Rough figures, taken from calculations and perturbed at random

crystal	case	functional	remark	(-/2-) double acceptor level above the valence band [eV]
bixbyite indium oxide	Mg–F complex (Mg_In–F_i)	approximate HSE06 hybrid DFT	Mg_In–F_i can rearrange into a lower defect	1.8